A fitted model's guesses for materials that may not exist:

At the ML-r2SCAN level, Ni3Zn2Al2 (space group R-3m) shows a shear modulus G of 64 GPa.
At the ML-r2SCAN level, ZrCoLa (space group P-62m) shows a shear modulus G of 20.6 GPa.
According to ML-r2SCAN, Si3Ni5Pt9Au (space group P4mm) has a shear modulus G of 77 GPa.
At the ML-r²SCAN+rVV10 level, LaNd3Ag4Cl16 (space group P-4) shows a shear modulus G of 13.0 GPa.